Machine-learning estimates, not calculations

monoclinic HfO2 in P21/c, vacancy of O next to interstitial Ni by estimated HSE06 (remark: shallow levels aren't counted) → +1/0 level, VBM-referenced 3.91 eV